At the ML-DFT-r2SCAN level, Fe3Ge2Mn2Rh3SnV [P-3m1] shows a largest spin magnetic moment in an atom-centered sphere of 3.59 μ_B. At the ML-r2SCAN+rVV10 level, N5V [Pmna] shows a largest spin magnetic moment in an atom-centered sphere of 0.80 μ_B. According to ML-r2SCAN+U, CaNb2NiO7 [P2_1/c] has a largest spin magnetic moment in an atom-centered sphere of 1.71 μ_B. At the ML-r2SCAN+U level, GeNa3NiO7P [P2_1/m] shows a largest spin magnetic moment in an atom-centered sphere of 1.69 μ_B. According to ML-r2SCAN+U, Cu3Ti2Nb2Se12 [Pm] has a largest spin magnetic moment in an atom-centered sphere of 0.39 μ_B. According to ML-DFT-r2SCAN, Cs2LiCr(CN)6 [P21/c] has a largest spin magnetic moment in an atom-centered sphere of 2.30 μ_B. According to ML-DFT-r2SCAN, Al5FeZr6 [Cmmm] has a largest spin magnetic moment in an atom-centered sphere of 2.35 μ_B. According to ML-DFT-r2SCAN, FRhV [P2/m] has a largest spin magnetic moment in an atom-centered sphere of 1.37 μ_B. According to ML-DFT-r2SCAN, O6Sr2UZn [P2_1/c] has a largest spin magnetic moment in an atom-centered sphere of 0.87 μ_B. At the ML-DFT-r2SCAN level, Au2Ca7Cu7Zr2 [P4/mmm] shows a largest spin magnetic moment in an atom-centered sphere of 0.26 μ_B. According to ML-DFT-r2SCAN, Fe4NNi4 [I4/mmm] has a largest spin magnetic moment in an atom-centered sphere of 2.87 μ_B. According to ML-DFT-r2SCAN, B2Cr2Pt [Immm] has a largest spin magnetic moment in an atom-centered sphere of 2.32 μ_B. At the ML-DFT-r2SCAN level, B2Co2V [Cmc2_1] shows a largest spin magnetic moment in an atom-centered sphere of 0.88 μ_B. At the ML-r2SCAN+rVV10 level, Bi2Cs2S6U [C2/m] shows a largest spin magnetic moment in an atom-centered sphere of 1.93 μ_B. According to ML-DFT-r2SCAN, EuLa2O4Cl [P4/mmm] has a largest spin magnetic moment in an atom-centered sphere of 5.82 μ_B. At the ML-r2SCAN+U level, As2Ba3MnO8 [P-1] shows a largest spin magnetic moment in an atom-centered sphere of 4.24 μ_B. At the ML-DFT-r2SCAN level, Ga5Ir3Pt3Ti [P4/mmm] shows a largest spin magnetic moment in an atom-centered sphere of 0.73 μ_B. According to ML-DFT-r2SCAN, AsCu5Ni6 [Immm] has a largest spin magnetic moment in an atom-centered sphere of 0.27 μ_B. According to ML-DFT-r2SCAN, Co6Cu2LaSb2 [P4/mmm] has a largest spin magnetic moment in an atom-centered sphere of 1.90 μ_B. At the ML-r2SCAN+U level, CuF6Pd2 [P4_2/mnm] shows a largest spin magnetic moment in an atom-centered sphere of 1.42 μ_B. At the ML-DFT-r2SCAN level, ScCo5P2 [Immm] shows a largest spin magnetic moment in an atom-centered sphere of 0.85 μ_B. At the ML-DFT-r2SCAN level, Mn2Tc [Cmcm] shows a largest spin magnetic moment in an atom-centered sphere of 3.40 μ_B. According to ML-r2SCAN+U, BaCo(AsO4)F [P212121] has a largest spin magnetic moment in an atom-centered sphere of 2.61 μ_B. At the ML-r2SCAN+U level, CuO12Pb4Yb2 [P-1] shows a largest spin magnetic moment in an atom-centered sphere of 0.85 μ_B. At the ML-r2SCAN+rVV10 level, Ag3Br8Pu [C222] shows a largest spin magnetic moment in an atom-centered sphere of 4.13 μ_B. According to ML-DFT-r2SCAN, Bi2EuIO4 [P4/mmm] has a largest spin magnetic moment in an atom-centered sphere of 6.12 μ_B. At the ML-DFT-r2SCAN level, PTeU [I4/mmm] shows a largest spin magnetic moment in an atom-centered sphere of 2.02 μ_B. According to ML-DFT-r2SCAN, Heusler AlMnRh2 has a largest spin magnetic moment in an atom-centered sphere of 3.88 μ_B. At the ML-DFT-r2SCAN level, F7IrY [P2_1/c] shows a largest spin magnetic moment in an atom-centered sphere of 0.51 μ_B. According to ML-DFT-r2SCAN, Ac2MnAlTe5 [Cmc21] has a largest spin magnetic moment in an atom-centered sphere of 4.29 μ_B. At the ML-DFT-r2SCAN level, CoMnP2V2 [Pmc2_1] shows a largest spin magnetic moment in an atom-centered sphere of 2.25 μ_B. According to ML-DFT-r2SCAN, CrMn4Au3 [P4/mmm] has a largest spin magnetic moment in an atom-centered sphere of 4.13 μ_B.